Rough figures, taken from calculations and perturbed at random

Compound & Symmetry & System & Functional & Remark & Result \\
\hline
rock-salt magnesium oxide & - & Li substituting for Mg paired with an O monovacancy (Li$_{Mg}$–V$_{O}$) & approximate HSE06 & - & binding energy (positive if they attract) (Fermi level at the conduction band's bottom) -0.24 eV \\
zirconia (ZrO$_2$) & P2$_1$/c & Al diffusing interstitially, monoclinic, 3+ charge state & approximate HSE06 & - & migration barrier (within the (1 0 0) plane) 2.39 eV \\
wurtzite gallium nitride & - & Al substituting for Ga paired with the Ga self-interstitial (Al$_{Ga}$–Ga$_{i}$) & approximate HSE06 & Al_Ga–Ga_i(+3) has rearranged away from the named sites; the host may rearrange around Al_Ga–Ga_i(+1) & transition level above valence band (+3/+1) 2.56 eV \\
tin monoxide (SnO) & P4/nmm & F diffusing interstitially, tetragonal, 1- charge state & approximate r²SCAN & - & migration barrier (within the (0 0 1) plane) 0.27 eV \\
diamond cubic silicon & Fd$\bar{3}$m & Sn at a substitutional site paired with Te at a substitutional site (Sn$_{Si}$–Te$_{Si}$) & approximate HSE06 & - & binding energy (positive if they attract) (Sn_Si(0) + Te_Si(0) → Sn_Si–Te_Si(0)) -0.03 eV \\
ferroelectric orthorhombic hafnium oxide & - & C substituting for O paired with a H interstitial defect (C$_{O}$–H$_{i}$) & approximate HSE06 & the host may rearrange around C_O–H_i(+7); C_O–H_i(+7) may not be converged; C_O–H_i(+5) may not be converged & transition level below conduction band (+7/+5) 3.98 eV \\
α-quartz germanium dioxide & P3$_1$21 & Si substituting for Ge paired with Y substituting for Ge (Si$_{Ge}$–Y$_{Ge}$) & approximate HSE06 & Si_Ge–Y_Ge can rearrange into a lower defect; the host may rearrange around Si_Ge–Y_Ge(+2); Y_Ge can rearrange into a lower defect; the host may rearrange around Y_Ge(+2); a lower state of Y_Ge(+2) may be missing & binding energy (positive if they attract) (Si_Ge(0) + Y_Ge(+2) → Si_Ge–Y_Ge(+2)) -0.19 eV \\
α-germanium & - & P at a substitutional site paired with a H interstitial defect (P$_{Ge}$–H$_{i}$) & approximate HSE06 & - & binding energy (positive if they attract) (Fermi level at mid-gap) 0.92 eV \\